Crystal & Space group & System & Method & Remark & Transition level above valence band (0/-1) [eV] \\
\hline
Ba$_2$HfOS$_3$ & Pnma & vacancy on the sulfur sublattice (VS) & ML-HSE06 & further charges may be stable & 3.46 \\
Cs3NbS4 & P-43m & Mn on Nb's site & ML-HSE06 & further charges may be stable & 1.71 \\
CsTbZnSe$_3$ & Cmcm & magnesium at the terbium position (MgTb) & ML-r2SCAN+rVV10 with HSE06 band edges & further charges may be stable; 4f levels left out & 0.58 \\
YMg$_3$Al$_4$WN$_9$ & P-1 & vacancy on the nitrogen sublattice (VN) & ML-r2SCAN with HSE06 band edges & further charges may be stable & 3.63 \\
ordered BeSiAs$_{0.5}$P$_{1.5}$ & C2 & lithium at the beryllium position (LiBe) & ML-r2SCAN with HSE06 band edges & further charges may be stable & 0.08 \\
BeSnAsP & I212121 & C on As's site & ML-DD-RSH-CAM & further charges may be stable & 0.01 \\
Mg3Zn12Te4S3O8 & Imm2 & As on S's site & ML-r2SCAN+rVV10 with HSE06 band edges & further charges may be stable & 0.30 \\
NaLaGa$_4$S$_8$ & Fddd & vacancy on the sulfur sublattice (VS) & ML-r2SCAN with HSE06 band edges & further charges may be stable & 2.83 \\
Sr$_2$Sn & Pnma & lithium at the strontium position (LiSr) & ML-HSE06 & further charges may be stable & 0.00 \\
Li$_3$Cu$_3$P$_2$S$_8$ & P1 & vacancy on the copper sublattice (VCu) & ML-HSE06 & further charges may be stable & 0.30 \\
KMgF$_3$ & Pm-3m & fluorine interstitial (F$_{i}$) & ML-DD-RSH-CAM & further charges may be stable & 5.46 \\
Sr$_3$Al$_3$Ge$_2$SbO$_{14}$ & P321 & carbon at the antimony position (CSb) & ML-r2SCAN with HSE06 band edges & further charges may be stable & 2.30 \\
AgCd$_2$InS$_4$ & I-42m & magnesium at the indium position (MgIn) & ML-r2SCAN+rVV10 with HSE06 band edges & further charges may be stable & 0.16 \\
(HXe)(CN) & R3m & xenon on the nitrogen site (XeN) & ML-DD-RSH-CAM & further charges may be stable & 4.69 \\
CaGa$_2$As$_2$ & R-3m & carbon at the arsenic position (CAs) & ML-r2SCAN with HSE06 band edges & further charges may be stable & 0.00 \\
SrSe & Fm-3m & F on Se's site & ML-r2SCAN+rVV10 with HSE06 band edges & further charges may be stable & 3.23 \\
BaGe(PO$_4$)$_2$ & C2/m & carbon at the oxygen position (CO) & ML-HSE06 & further charges may be stable & 3.67 \\
Cu2ZnSiTe2S2 & C2 & N on Te's site & ML-r2SCAN with HSE06 band edges & further charges may be stable & 0.05 \\
ordered BeGeAs$_{0.5}$P$_{1.5}$ & C2 & carbon at the arsenic position (CAs) & ML-HSE06 & further charges may be stable & 0.04 \\
Ba2Sb2O5 & P21/c & N on O's site & ML-HSE06 & further charges may be stable & 1.04 \\
PdF$_4$ & Fdd2 & oxygen at the fluorine position (OF) & ML-DD-RSH-CAM & further charges may be stable & 4.36 \\
CaAl$_2$Ge$_2$O$_8$ & P-1 & aluminum on the germanium site (AlGe) & ML-r2SCAN with HSE06 band edges & further charges may be stable & 1.73 \\
SrY$_2$Te$_4$ & Pnma & nitrogen at the tellurium position (NTe) & ML-r2SCAN+rVV10 with HSE06 band edges & further charges may be stable & 0.03 \\
Sr$_2$SiO$_4$ & Pnma & silicon interstitial (Si$_{i}$) & ML-HSE06 & further charges may be stable & 4.84 \\